Estimates for ideal, clean interfaces

Q: What does surrogate r2SCAN+rVV10 give for the orthorhombic Pb3O4 (110)/cubic Li2S (110) interface?
A: The work of separation per unit area is 0.5 J/m2.

Task: estimate the surrogate r2SCAN+rVV10 result for the tetragonal BaHI (001)/monoclinic TiS3 (10-1) interface.
Answer: work of separation per unit area 0.2 J/m2

Q: What does surrogate r2SCAN+rVV10 give for the cubic HfW2 (100)/cubic Mo (111) interface?
A: The work of separation per unit area is 5.1 J/m2.

Task: estimate the surrogate r2SCAN+rVV10 result for the orthorhombic HfSi (210)/orthorhombic NiSi (001) interface.
Answer: work of separation per unit area 3.3 J/m2

Task: estimate the surrogate r2SCAN+rVV10 result for the orthorhombic NiGe (001)/cubic ScNi2 (100) interface.
Answer: work of separation per unit area 3.4 J/m2

Task: estimate the surrogate r2SCAN+rVV10 result for the orthorhombic TlAgTe (100)/tetragonal AgLaOS (001) interface.
Answer: work of separation per unit area 1.1 J/m2

Task: estimate the surrogate r2SCAN+rVV10 result for the monoclinic InTaO4 (010)/tetragonal NbBO4 (110) interface.
Answer: work of separation per unit area 0.5 J/m2

Q: What does surrogate r2SCAN+rVV10 give for the cubic Pd3Sn (111)/tetragonal BaS3 (001) interface (remark: this method failed a lab check: work of separation)?
A: The work of separation per unit area is 1.2 J/m2.

Q: What does surrogate r2SCAN+rVV10 give for the orthorhombic CuTe (001)/orthorhombic SrSn (001) interface?
A: The work of separation per unit area is 0.5 J/m2.

Task: estimate the surrogate r2SCAN+rVV10 result for Cmcm CaAg(010) on P21/m MoTe2(001).
Answer: work of separation per unit area 1.1 J/m2

Q: What does surrogate r2SCAN+rVV10 give for the cubic AuZn (110)/tetragonal Cu2CdGeTe4 (110) interface (remark: this method failed a lab check: work of separation)?
A: The work of separation per unit area is 1 J/m2.

Q: What does surrogate r2SCAN+rVV10 give for the orthorhombic PtGe2 (010)/orthorhombic Ni2Ge (101) interface?
A: The work of separation per unit area is 2.5 J/m2.

Q: What does surrogate r2SCAN+rVV10 give for C2/m NbSb2(20-1) on Fd-3m Bi2Ir2O7(100)?
A: The work of separation per unit area is 1.4 J/m2.

Task: estimate the surrogate r2SCAN+rVV10 result for Pbca HfO2(010) on I4/mmm Bi2O2Se(103).
Answer: work of separation per unit area 1.4 J/m2

Task: estimate the surrogate r2SCAN+rVV10 result for Al (111) in contact with BeO (11−20) (wurtzite structure) (remark: this method failed a lab check: a work of adhesion's change between two substrates).
Answer: interface separation energy 0.4 J/m2

Task: estimate the surrogate r2SCAN+rVV10 result for the cubic Cu (100)/tetragonal ZnSb2O6 (100) interface (remark: this method failed a lab check: work of separation).
Answer: work of separation per unit area 1.7 J/m2

Q: What does surrogate r2SCAN+rVV10 give for the orthorhombic NiSi (001)/orthorhombic FeAl6 (001) interface?
A: The work of separation per unit area is 3.2 J/m2.

Task: estimate the surrogate r2SCAN+rVV10 result for the cubic LaTe (100)/tetragonal TiGa3 (112) interface.
Answer: work of separation per unit area 1.3 J/m2

Task: estimate the surrogate r2SCAN+rVV10 result for P-3m1 CaI2(0001) on Pnma La2TiO5(001).
Answer: work of separation per unit area 0.3 J/m2

Task: estimate the surrogate r2SCAN+rVV10 result for P63/mmc Ru(10-11) on Fm-3m YN(100) (remark: this method failed a lab check: work of separation).
Answer: work of separation per unit area 2.1 J/m2

Q: What does surrogate r2SCAN+rVV10 give for the cubic YB6 (111)/rhombohedral Ba3P2O8 (0001) interface (remark: this method failed a lab check: work of separation)?
A: The work of separation per unit area is 0.6 J/m2.

Task: estimate the surrogate r2SCAN+rVV10 result for Fm-3m HfB12(111) on P42/mnm CoGa3(111).
Answer: work of separation per unit area 2.9 J/m2

Task: estimate the surrogate r2SCAN+rVV10 result for the orthorhombic Pt3Ge2 (001)/monoclinic HfTe3 (001) interface.
Answer: work of separation per unit area 0.6 J/m2

Task: estimate the surrogate r2SCAN+rVV10 result for Sr (001) in contact with N-ended Ta2N (0001) (ε-Fe2N structure) (remark: this method has passed no lab check, and failed one on pairs that react).
Answer: interface separation energy 1.8 J/m2

Q: What does surrogate r2SCAN+rVV10 give for Pm-3m TbHg(111) on Pm-3m ScAl3(111)?
A: The work of separation per unit area is 2.1 J/m2.

Task: estimate the surrogate r2SCAN+rVV10 result for the hexagonal MnSb (10-10)/orthorhombic RbO (013) interface (remark: this method failed a lab check: work of separation).
Answer: work of separation per unit area 0.3 J/m2

Task: estimate the surrogate r2SCAN+rVV10 result for the TaN (10-10) [P-62m]/tetragonal TaO2 (100) interface.
Answer: work of separation per unit area 4.1 J/m2

Task: estimate the surrogate r2SCAN+rVV10 result for the cubic ScPd3 (100)/cubic PbTe (100) interface (remark: this method failed a lab check: work of separation).
Answer: work of separation per unit area 1.8 J/m2

Q: What does surrogate r2SCAN+rVV10 give for the cubic Ca (111)/orthorhombic Y3Ge5 (010) interface?
A: The work of separation per unit area is 1.6 J/m2.

Task: estimate the surrogate r2SCAN+rVV10 result for the cubic NdPt2 (111)/cubic PbTe (100) interface (remark: this method failed a lab check: work of separation).
Answer: work of separation per unit area 1.7 J/m2

Task: estimate the surrogate r2SCAN+rVV10 result for the orthorhombic Cu3Al (001)/tetragonal WO3 (001) interface (remark: this method failed a lab check: work of separation).
Answer: work of separation per unit area 1.1 J/m2

Q: What does surrogate r2SCAN+rVV10 give for the trigonal Zr5Te6 (10-10)/cubic NiAl (111) interface?
A: The work of separation per unit area is 2.4 J/m2.